Neural-network predictions (not first-principles results):

[ML-HSE06 + SOC] InAs0.625P0.375/In0.25Al0.125Ga0.625As interface grown on GaAs(001) (remark: this method failed a lab check): conduction band offset ΔE_c (positive if lower in InAs0.625P0.375) = 0.33 eV
[ML-r²SCAN+rVV10] BiOCl monolayer contacted by Tl(0001): rigid work of separation = 0.33 J/m2
[ML-DFT-r2SCAN] Y3Zn9Ga2 (Immm), (0 0 1) slab: surface formation energy = 1.28 J/m2
[ML-DFT-r2SCAN] MgZr2TaN (P4/mmm): G = 84 GPa
[ML-DFT-r2SCAN] FeP4 (C2/c), (131) surface, from the bulk band edges: valence band maximum below the vacuum level = 5.38 eV
[ML-PBEsol + SOC] Mg4Ag7As6Pd7Au5 (R3m): electrical resistivity at 300 K = 34.3 μΩ cm
[ML-DFT-r2SCAN] Sr2Mg5Sc15ZnIr18 (P4/mmm): estimated VBM–CBM gap = 0.00 eV
[ML-DFT-r2SCAN] MgNiP (Pnma), (1 0 0) slab: electron work function = 2.86 eV
[ML-HSE06 + SOC] In0.0625Al0.25Ga0.6875N/In0.0625Ga0.9375N interface grown on In0.3125Al0.6875N(0001) (remark: this method failed a lab check): valence band offset ΔE_v (positive if lower in In0.0625Ga0.9375N) = -0.12 eV
[ML-DFT-HSE06] CaHfO3 (C2/c), Ca vacancy (remark: further charges may be stable): acceptor level (0/-) above E_v = 1.01 eV
[ML-r²SCAN with HSE06 band edges] LiAgSe2 (P2_1/c), Li-site F (FLi), at the allowed chemical potentials that minimize its formation energy (remark: further charges may be stable): ΔH_f (E_F = E_VBM + E_g/2) = 0.99 eV
[ML-DFT-r2SCAN] BaCu2Si (R-3m), (0001) slab: surface formation energy = 0.76 J/m2
[ML-DFT-r2SCAN] Y4ScTa2Zn7Ni2 (P312): estimated VBM–CBM gap = 0.00 eV
[ML-DFT-r2SCAN] RaGe2O2N2 (R-3c), (10-110) surface, from the bulk band edges: valence band maximum below the vacuum level = 5.46 eV
[an ML model of the study of a defect (r²SCAN, against HSE06's band edges, with one trapped carrier's self-interaction removed)] C3H9Br2N (P21/c), Al on C's site (remark: further charges may be stable): energy of formation of the defect with the Fermi energy at the gap centre, in the growth limit that favours it = 3.51 eV
[ML-r²SCAN+U] SrMgSF2 (P4mm), (1 1 1) slab: surface formation energy = 0.69 J/m2